Surrogate-model predictions

Calculations on Ia-3 In2O3(110) covered by Fm-3m Co2MnSn(110) with ML-r2SCAN+rVV10 (remark: this method failed a lab check: work of separation) yield a work of separation W_sep of 1.97 J m-2.